Estimates, from a fitted model

# ML-estimated polycrystalline shear modulus [GPa]; ML-estimated formation enthalpy [eV per atom]; ML-estimated linear coefficient of thermal expansion [10⁻⁶/K]; ML-estimated polycrystalline bulk modulus [GPa]
LaCuAsO: 43.6 -1.96 14 96
HoSeF: 39.1 -3.13 11 71
Si₀.₉₄Sn₀.₀₆: 57 -0.02 3.0 89
Ba₂GeSe₆Ti: 18.9 -1.42 18 38.7
NbIrV: 103 -0.40 7.6 262
Pd3Ga4: 45.0 -0.62 14 128
SrH₄SO₆: 15.2 -1.75 23 40.8
K₃Ca₂ErF₁₀: 23.4 -3.83 22 46.1
ZrWSc: 39.0 -0.07 6.2 105
MnPdB: 72 -0.33 11 154
RbCd₂I₅: 5.9 -0.94 30 11.7
Nb₂OC: 125 -1.39 7.1 259
SrAgPtF₇: 15.2 -2.28 20 43.4
Ba₂Zn₇Sb₂As₄: 27.3 -0.54 16 52
Sc₄Pd₇: 45.1 -0.89 14 138
Ti₃Si₀.₁₉Ge₀.₈₁C₂: 133 -0.91 9 183
Ta₄.₁Ti₃.₉O₀.₀₂: 33.1 -0.03 6.8 141
AgNb(PO4)2: 33.2 -2.31 8 51
V₂F: 56 -1.34 12 153
Fe₂GeC: 75 -0.02 12 169
ZnTiPd₂Sb₂: 38.4 -0.60 12 100
VFe₂BiO₆: 42.1 -1.81 8 102
BaLa₃LiMnO₈: 64 -3.15 14 116
I₁.₉₅Cl₀.₀₅O₅: 15.7 -0.23 28 30.6